Estimated by a model fitted to DFT

At the estimated r2SCAN+rVV10 level, P63/mmc Zr(0001) on I-42d MgSiAs2(110) (remark: this method failed a lab check: work of separation) shows an interfacial work of separation of 2.58 J/m^2.
According to estimated r2SCAN+rVV10, a film of rhombohedral MoB2 (01-12) on cubic Nb3Ge (110) has an interfacial work of separation of 4.69 J/m^2.
At the estimated r2SCAN+rVV10 level, a film of body-centered cubic W (100) on hexagonal Be (10-11) shows an interfacial work of separation of 4.45 J/m^2.
At the estimated r2SCAN+rVV10 level, P-3m1 CaCd2P2(0001) on P-3c1 Mg4Ta2O9(0001) shows an interfacial work of separation of 0.8 J/m^2.
At the estimated r2SCAN+rVV10 level, a film of TaN (10-11) [P-62m] on orthorhombic NaAlF4 (010) (remark: this method failed a lab check: work of separation) shows an interfacial work of separation of 0.41 J/m^2.
According to estimated r2SCAN+rVV10, Cmcm VB(001) on Fm-3m Pd(111) has an interfacial work of separation of 4.91 J/m^2.
According to estimated r2SCAN+rVV10, a film of rutile-type IrO2 (100) on trigonal Ag2F (01-11) has an interfacial work of separation of 1.7 J/m^2.
According to estimated r2SCAN+rVV10, Fm-3m NaI(100) on Fm-3m CaF2(111) has an interfacial work of separation of 0.24 J/m^2.
At the estimated r2SCAN+rVV10 level, P63mc BeO(10-10) on Pnma CsPbBr3(010) shows an interfacial work of separation of 0.6 J/m^2.
At the estimated r2SCAN+rVV10 level, Nb(110) on Ta-ended TaN(10−11) (tungsten carbide structure) (remark: this method has passed no lab check, and failed one on pairs that react) shows an interfacial work of separation of 4.58 J/m^2.
According to estimated r2SCAN+rVV10, a film of tetragonal ZrS (001) on Chevrel-phase Mo3Te4 (10-11) has an interfacial work of separation of 0.7 J/m^2.
At the estimated r2SCAN+rVV10 level, Pmmn Cu3Ge(001) on P6/mmm YCu5(10-10) shows an interfacial work of separation of 3.21 J/m^2.